Estimates, from a fitted model

Table. ML-estimated band gap [eV].
NaGaSi3Se8 is 2.8
NaAl3Te2H6Se14 is 2.0
Al0.16Ga0.84P is 2.3
Nd2MgPdO6 is 2.0
Ca1.21Ni0.79O is 1.0
Cu1.39Ag0.61ZnSnSe4 is 1.0
Cs3Sm(PS4)2 is 3.2
K8O18Si6Ti (No. 166) is 4.5
Ba3VO4 is 1.6
Lu(AlS2)3 is 3.3
KSrFe2F9 is 3.8
ErFe0.6Co0.4O3 is 1.6
SrAg2Se2 is 1.6
CuSnO3 is 2.7
K0.1Rb0.9I is 5.7
CoGa0.5In0.5Te2 is 0.61